Surrogate-model predictions

Within ML-estimated r2SCAN+rVV10, a hexagonal Ta3AlC2(0001)/trigonal TiSe2(0001) stack is found to have an ideal work of separation (W_sep) of 2.2 J/m².
a hexagonal SrPd5(0001)/cubic TaC(100) stack was studied in ML-estimated r2SCAN+rVV10, where its ideal work of separation (W_sep) equals 2.9 J/m².